orthorhombic Al₃Cd₂InAu₁₄ in P222 was studied in ML-r2SCAN, where its reflectance (550 nm) equals 70.3 %.
Within ML-r2SCAN, tetragonal Ti₃InGa₂Au₁₅ in P4/mmm is found to have a reflectance (550 nm) of 55.5 %.
Within ML-r2SCAN, tetragonal La₅Al₁₄Cu₂₂Bi in I4̄ is found to have a reflectance (550 nm) of 59.3 %.
Ga5PtV2 in Pbam was studied in ML-r2SCAN, where its reflectance (550 nm) equals 51.3 %.
Within ML-r2SCAN, monoclinic Ba₁₈In₁₇Sn₃Pt₁₂W₂ in Pm is found to have a reflectance (550 nm) of 48.4 %.
Within ML-r2SCAN, hexagonal Nb₄AlGeC₂ in P6̄m2 is found to have a reflectance (550 nm) of 46.6 %.
monoclinic Ca₈Ag₂Au in C2/m was studied in ML-r2SCAN, where its reflectance (550 nm) equals 70.3 %.
Within ML-r2SCAN, tetragonal Ta₂Ti₃ in I4/mmm is found to have a reflectance (550 nm) of 47.5 %.
Within ML-r2SCAN, Cs6GaC4 in Cmcm is found to have a reflectance (550 nm) of 16.0 %.
Nb2Al3Zn in P63/mmc was studied in ML-r2SCAN, where its reflectance (550 nm) equals 53.4 %.
Within ML-r2SCAN, rhombohedral Sc₂MnAl₃ in R3̄m is found to have a reflectance (550 nm) of 52.1 %.
Within ML-r2SCAN, orthorhombic Nb₂Rh₃Pd₃ in Pmmm is found to have a reflectance (550 nm) of 65.1 %.
orthorhombic Mn₄NiRhAlGe in Pmm2 was studied in ML-r2SCAN, where its reflectance (550 nm) equals 51.6 %.
Within ML-r2SCAN, tetragonal Sc₄TiRu in P4/mmm is found to have a reflectance (550 nm) of 45.0 %.
orthorhombic SrRh₂P in Cmcm was studied in ML-r2SCAN, where its reflectance (550 nm) equals 48.1 %.
monoclinic Ti₅Fe₃Co₁₈Mo₃ in P2/m was studied in ML-r2SCAN, where its reflectance (550 nm) equals 58.8 %.
Within ML-r2SCAN, hexagonal YZrNi₈B₂ in P6/mmm is found to have a reflectance (550 nm) of 61.9 %.
Within ML-r2SCAN, Ca4La2Mg5AgPb in P42/nnm is found to have a reflectance (550 nm) of 59.6 %.
tetragonal Ba₃Cu₃As₈P₃Pt₁₆ in I4/m was studied in ML-r2SCAN, where its reflectance (550 nm) equals 49.4 %.
cubic Yb₇LuIn₈Ni₃₂ in F4̄3m was studied in ML-r2SCAN, where its reflectance (550 nm) equals 59.5 %.
tetragonal MgRuGe in P4/nmm was studied in ML-r2SCAN, where its reflectance (550 nm) equals 48.4 %.
Within ML-r2SCAN, trigonal V₄Ga₂SZr in P3̄m1 is found to have a reflectance (550 nm) of 52.5 %.
Within ML-r2SCAN, LiBa4Ni in F-43m is found to have a reflectance (550 nm) of 55.2 %.
Within ML-r2SCAN+rVV10, orthorhombic Ag₂SbOSr₂ in Cmc2₁ is found to have a reflectance (550 nm) of 33.3 %.
Within ML-r2SCAN, RuLa6 in Cmcm is found to have a reflectance (550 nm) of 62.0 %.
Y3Ti4As4 in Immm was studied in ML-r2SCAN, where its reflectance (550 nm) equals 43.3 %.
RuMg6 in Cmcm was studied in ML-r2SCAN, where its reflectance (550 nm) equals 60.1 %.
Within ML-r2SCAN, Ag3Au2Pt in Cmmm is found to have a reflectance (550 nm) of 61.8 %.
La3Zr5P8 in R-3m was studied in ML-r2SCAN, where its reflectance (550 nm) equals 35.3 %.
orthorhombic AlIrCuZn in Pmmm was studied in ML-r2SCAN, where its reflectance (550 nm) equals 50.3 %.
Within ML-r2SCAN, monoclinic CaZn₁₀NiPd₁₂ in Cm is found to have a reflectance (550 nm) of 58.2 %.
Within ML-r2SCAN, orthorhombic In₂Ni₃Si₂ in Pmma is found to have a reflectance (550 nm) of 54.6 %.